Within ML-r²SCAN, monoclinic Ir<sub>3</sub>Sb<sub>4</sub> in C2/m is found to have an elastic constant (C66) of 71.1 GPa.